the V2SbO6(110) surface [P4_2nm] (from the bulk band edges) was studied in ML-r2SCAN, where its VBM depth below vacuum equals 5.96 eV. the SrTaVO6(01-12) surface [R-3m] (from the bulk band edges) was studied in ML-HSE06, where its VBM depth below vacuum equals 8.49 eV. Within ML-r2SCAN, the Ag2CdGeO2S2(30-1) surface [C2] (from the bulk band edges) is found to have a VBM depth below vacuum of 6.01 eV. Within ML-HSE06, the BiTa3O9(010) surface [C222_1] (from the bulk band edges) is found to have a VBM depth below vacuum of 8.08 eV. the calcium arsenide(001) surface [I-42d] (from the bulk band edges) was studied in ML-HSE06, where its VBM depth below vacuum equals 3.71 eV. the Y2InCrS6(111) surface [P2_1/c] (from the bulk band edges) was studied in ML-HSE06, where its VBM depth below vacuum equals 6.69 eV. Within ML-r2SCAN+rVV10, the BePt4S5(001) surface [P-4m2] (from the bulk band edges) is found to have a VBM depth below vacuum of 5.91 eV. Within ML-r2SCAN, the Sr(SnON)2(001) surface [C2/c] (from the bulk band edges) is found to have a VBM depth below vacuum of 5.03 eV. The (101) surface of CsTa(NO4)2 [C2/m] (from the bulk band edges) was studied in ML-r2SCAN, where its VBM depth below vacuum equals 7.67 eV. the Na2Ta2WS6(130) surface [Cmc2_1] (from the bulk band edges) was studied in ML-r2SCAN+rVV10, where its VBM depth below vacuum equals 4.25 eV. Within ML-HSE06, the LaNb3S6(10-11) surface [P6_3/mcm] (from the bulk band edges) is found to have a VBM depth below vacuum of 4.38 eV. The (110) surface of GaSiO3 [I41/a] (from the bulk band edges) was studied in ML-r2SCAN, where its VBM depth below vacuum equals 6.70 eV.